# Properties predicted by machine learning for possibly hypothetical materials

## ZnSnO3 (zinc metastannate) (#161), H in an interstitial position (H_i)
an ML model of the study of a defect (r²SCAN, against HSE06's band edges) results
remark: further charges may be stable
defect's formation energy in mid-gap, under the growth that favours it: -0.4 eV

## Ag2BaSe2(001) (#141)
ML-r²SCAN+rVV10 results
ionization potential: 5.0 eV

## film of TiN(001) on Si-terminated CoSi(111)
ML-r²SCAN+rVV10 results
remark: this method failed a lab check
work of separation: 2.3 J/m²

## GdPd4Ni (C2/m)
ML-DFT (r2SCAN) results
plasma frequency: 3.8 eV

## Ga5YP6 (#12), substitutional Mo on the Ga site (Mo_Ga)
an ML model of the study of a defect (r²SCAN, against HSE06's band edges) results
remark: further charges may be stable
defect's formation energy in mid-gap, under the growth that favours it: 2.1 eV

## Zn3Tl2S4 (#72)
ML-DFT (r2SCAN) results
static dielectric constant: 28

## Co7Cr(210) (#225)
ML-DFT (r2SCAN) results
work function: 4.4 eV

## ZrCuMoO6 (Cmcm)
ML-r²SCAN+U results
hole mass: 4 m_e

## C6H8N2O4S (#11), Cl in an interstitial position (Cl_i)
an ML model of the study of a defect (r²SCAN, against HSE06's band edges) results
remark: further charges may be stable
defect's formation energy in mid-gap, under the growth that favours it: 2.4 eV

## AlGa7P8 (#216), substitutional Si on the Al site (Si_Al)
ML-r²SCAN with HSE06 band edges results
remark: further charges may be stable
transition level above valence band (+1/0): 2.2 eV

## Al3ScN4 (#8), substitutional Hf on the Al site (Hf_Al)
ML-DD-RSH-CAM results
remark: further charges may be stable
transition level above valence band (+1/0): 5.0 eV

## SbHf/a-SiO2 gate stack
ML-DFT (r2SCAN) results
remark: a learned potential made the glass; this method failed a lab check
effective work function: 4.3 eV